The numbers that follow are not calculations or measurements: all are machine-learned estimates of what the specified method would give. Some random noise has been added.

Modelling interstitial Co and one Ru atom in an interstitial position side by side in zinc-blende CdTe with ML-estimated HSE06, one finds that the neutral-pair binding energy (positive when the pair is more stable than its separate neutral parts) is about 2.19 eV.
This section concerns the S-on-Se substitution and Be substituting for Mo on neighbouring sites in monolayer MoSe2, whose pair binding strength (energy by which the neutral pair lies below its separate neutral constituents) in ML-estimated HSE06 is about 0.59 eV.
Note that the ML-estimated HSE06 binding energy (drop in energy from two distant neutral defects to one neutral pair) for an interstitial Cu atom trapped at the V_S defect in MoS2 (P63/mmc) is about 1.44 eV.
Note that the ML-estimated HSE06 pair binding energy (neutral charge states, negative if unbound) for interstitial Nb in the first coordination shell of Se on the C sublattice in diamond is about 1.8 eV.
If ML-estimated HSE06 is used for a complex of vanadium at a site normally held by Ga and one Au atom in place of a host Ga atom at nearest-neighbour separation in InGaZnO4 (P2/m), the resulting neutral binding energy (referenced to the two isolated neutral defects, positive if pairing is favoured) is 2.6 eV.
In this work, the binding energy (separated minus paired, all defects neutral) for the nearest-neighbour configuration of substitutional N on the O site and B at an interstitial site in α-quartz SiO2 at the ML-estimated HSE06 level is 5.95 eV.
What does ML-estimated HSE06 give for the neutral binding energy (referenced to the two isolated neutral defects, positive if pairing is favoured) of a single Pd interstitial directly beside substitutional Ru on the Si site in SiC (F-43m)? about 2.7 eV.
The ML-estimated HSE06 number for the defect-pair binding energy (all species neutral, positive for attraction) of ZnS (F-43m) containing an interstitial Fe atom and the F-on-S substitution as nearest neighbours is 1.34 eV.
With ML-estimated HSE06, the pair binding energy (neutral charge states, negative if unbound) for CaF2 with interstitial Ni sitting right next to one H atom in an interstitial position is 1.4 eV.
The ML-estimated HSE06 number for the pairwise binding energy of a single Cu atom replacing Ge next to a vacant O site in rutile GeO2 (remark: all defects neutral) is 3.8 eV.
What does ML-estimated HSE06 give for the pairwise binding energy of substitutional F on the As site and Ni on the Al sublattice on neighbouring sites in zinc-blende AlAs (remark: all defects neutral)? about 0.98 eV.
Here the neutral-state binding energy for O substituting for N as a nearest neighbour of an extra Pt atom between lattice sites in GaN (P63mc) is given by ML-estimated HSE06 as about 1.81 eV.
In ML-estimated HSE06, the defect-defect binding energy associated with one Br atom in place of a host Se atom and Be occupying one W site on neighbouring sites in bulk 2H-WSe2 (remark: all defects neutral) is 2.2 eV.
For the nearest-neighbour configuration of C occupying one O site and N occupying one O site in litharge-type SnO, the defect-pair binding energy (all species neutral, positive for attraction) at the ML-estimated HSE06 level of theory is about -0.2 eV.
According to ML-estimated HSE06, the pairing energy (isolated neutral defects minus neutral pair, positive if bound) for a defect pair in Al2O3 (C2/m) with an extra Cu atom between lattice sites next to the C_i defect equals 3.51 eV.
